{"formula": "Y2ScZn3Cu", "sg": "I-42d", "xc": "ML-r2SCAN", "modulus of hydrostatic compression [GPa]": 72}
{"formula": "Cu2GeBi2Te5", "sg": "Cm", "xc": "ML-r²SCAN+rVV10", "stiffness matrix element C12 [GPa]": 26}
{"formula": "GdRh4Zn3", "sg": "P4/mmm", "xc": "ML-r2SCAN", "reflectance trough wavelength [nm]": 578}
{"formula": "monoclinic TaAs2(20-1) on a cubic AlP(110) substrate", "xc": "ML-r²SCAN+rVV10", "interface dipole [eV]": 0.45}
{"formula": "Ca5Pd2Bi", "sg": "I4/mcm", "xc": "ML-r2SCAN", "ε_2 at 1.5 eV excluding the intraband (Drude) term": 12.9}
{"formula": "Sb2NCl3", "sg": "Ibam", "xc": "ML-r²SCAN+U", "stiffness matrix element C12 [GPa]": 15}
{"formula": "Rb2PdCl2F4", "sg": "I4/mmm", "xc": "ML-r²SCAN shifted to the HSE06 gap", "n_∞": 1.79}
{"formula": "Nb6CBi", "sg": "P4/mmm", "xc": "ML-r2SCAN", "ratio of bulk to shear moduli (K/G)": 2.62}
{"formula": "ErNiSb", "sg": "F-43m", "xc": "ML-r²SCAN+rVV10", "gap to the next-higher conduction band [eV]": 2.24}
{"formula": "TbAlGa4", "sg": "F-43m", "xc": "ML-r2SCAN", "θ_Debye [K]": 255}
{"formula": "BaSrNBr", "sg": "R-3m", "xc": "ML-r²SCAN+rVV10 shifted to the HSE06 gap", "refractive-index anisotropy at 589 nm": 0.054}
{"formula": "YPdSn", "sg": "Pnma", "xc": "ML-r2SCAN", "modulus of hydrostatic compression [GPa]": 98}
{"formula": "IrTe (10-10) surface", "sg": "P63/mmc", "xc": "ML-r2SCAN", "scalar surface stress ½ Tr f (positive if tensile) [N/m]": 1.34}
{"formula": "BaCa2GeSe5", "sg": "P2/m", "case": "at 300 K", "xc": "ML-r²SCAN+rVV10", "median heat-carrier MFP [nm]": 8.6}
{"formula": "Nb2Ta3Cs", "sg": "P63/mmc", "xc": "ML-r2SCAN", "universal anisotropy index (5G_V/G_R + K_V/K_R − 6)": 2.31}
{"formula": "Ca12Zn5GaNi5Au", "sg": "P-6m2", "xc": "ML-r2SCAN", "stiffness matrix element C44 [GPa]": 17.7}
{"formula": "SrSnS2", "sg": "R-3m", "xc": "ML-r²SCAN+rVV10", "Poisson's ratio σ": 0.263}
{"formula": "TiO2(100) [P42/mnm] on a rhombohedral Al4C3(0001) substrate", "xc": "ML-r²SCAN+rVV10", "interface dipole [eV]": 1.19}
{"formula": "La2AuZn3Sn4", "sg": "P-4m2", "xc": "ML-r2SCAN", "absorptive part ε_2 of the interband dielectric function averaged from 800 to 2500 nm": 37.8}
{"formula": "TaZr5C4", "sg": "C2/m", "xc": "ML-r2SCAN", "density of electronic states at ε_F [per eV per atom]": 0.485}
{"formula": "SnCoP2O7", "sg": "P-1", "case": "(100) surface", "xc": "ML-r²SCAN+U", "height of occupied surface states above the valence-band maximum (VBM) [eV]": 0.228}
{"formula": "Ba2Pd3SnO4", "sg": "P-4m2", "xc": "ML-r²SCAN+rVV10", "volume-normalised absorption cross-section of a small spherical particle in water over 700–1350 nm [μm²/μm³]": 9.3}
{"formula": "Hf4O5N2", "sg": "Cmcm", "case": "at 300 K", "xc": "ML-r2SCAN", "median heat-carrier MFP [nm]": 87}
{"formula": "Sc26InNiPd12", "sg": "R-3m", "xc": "ML-r2SCAN", "total solar absorptance of an opaque surface [%]": 45.2}